Estimates, from a fitted model

For each compound: ML-estimated volume per atom [Å³]; ML-estimated modulus of elasticity [gigapascals]; ML-estimated bulk modulus [GPa]
LiAsF3.6Cl0.4 = 15.1 22.6 14.7
ZnB₄Ir₃ = 10.3 277 261
PbCSeNCl = 22 29.9 27.9
BiP₂H₆NO₈ = 10.5 47.8 36.3
H₅OsI₂N₇O₂ = 14.7 18.6 13.4
RbEr₀.₀₈Pr₀.₉₂Se₂ = 32 54 36.2
Mn₀.₉₈Fe₀.₀₁Sn₀.₉₇Sc₀.₀₁₆Cr₀.₀₂₄B₂O₆ = 10.0 179 154
CsCoAsO₄F = 16.4 59 42.5
ZnAgP = 17.2 98 83
BaAg₂Cu₂O₄ = 15.0 65 70
RbAl₃S₂O₆F₆ = 13.4 72 35.4
MgBrI = 31 25.7 18.8
CdH6C6PNO3 = 11.2 22.3 16.8
Sr₃Li₄Si₂N₆ = 12.3 146 94
GeAsSe₃ = 26 32.9 23.6
Ca₁.₉₆Sr₀.₀₄FeAlN₅ (Ima2, #46) = 12.6 165 122
CsTlAs₂O₆ = 18.4 42.9 32.1
AuSe₄Er = 24 52 43.8
LaGaPt = 22 74 97
Ag₂P₃Se₆ = 24 28.4 23.6
Ba₃InPd₂O₉ = 14.4 118 114
SSc0.92Sb0.08 (Fm-3m) = 18.8 131 91
La3Cd3NO10 = 14.5 108 118
ScCa₄B₃O₁₀ = 11.9 124 101